crystal, space group, case, method, remark, result
non-crystalline Si0.45Ta0.38Al0.17O1.479N0.417, -, -, ML-DFT-r2SCAN, a learned potential made the glass, formation energy per atom -2.46 eV atom⁻¹
non-crystalline Si0.53La0.29B0.18O1.373N0.261, -, -, ML-r2SCAN+rVV10, a learned potential made the glass, mass density ρ_m 3.84 g/cm^3
Ba3CaLa2Cu6O14, P-3m1, -, ML-DFT-r2SCAN, -, predicted band gap E_g 0.00 eV
Fe2AgAl3, P4/mmm, (100) surface, ML-DFT-r2SCAN, -, work function Φ 4.06 eV